Estimates, from a fitted model

For each compound: ML-estimated θ_D [K]; ML-estimated formation enthalpy [eV/atom]; ML-estimated Young's modulus [GPa]; ML-estimated volume modulus [GPa]
In6Ni21Sb2 (#225): 309 -0.15 159 150
Ti3Pt0.6Bi0.4: 315 -0.48 168 140
CuTe3.89Ir2S0.11: 159 -0.27 66 80
Nb6Rh6C: 357 -0.47 247 270
Mo6Pt: 392 -0.06 307 280
BaNa2S4Si: 269 -1.6 43.2 35
Nb0.94Zr0.06: 261 -0.03 84 170
Ag8Fe5 (#217): 250 0.23 101 110
Dy2Ti0.1Ge1.9O7: 449 -2.9 172 150
NbSiW: 424 -0.48 348 240
Ca3Ir4Ti4: 258 -0.61 107 120
As2Pt3: 216 -0.34 116 180
CsSb2: 132 -0.42 21.8 16
SrCr2P2: 345 -0.75 102 71
As2GeRu2: 333 -0.34 190 150
SrCu1.6975Na0.0525P2: 329 -0.69 118 75
Ir0.9Sb0.8232Y0.0168Se: 302 -0.56 198 150
Ir3LaS2: 255 -0.79 154 170
NPSe: 272 -0.18 52 28
Pb0.2Sn0.3Se0.7Te0.8: 158 -0.26 35.2 30
LaCu3V4O12: 597 -2.2 247 210
Li0.3Ta0.95Nb0.05S2: 262 -1.3 100 75
K0.931Na0.019Ni1.86Se2: 207 -0.63 46.0 39
Nd2Pt3Si5: 342 -1.0 182 160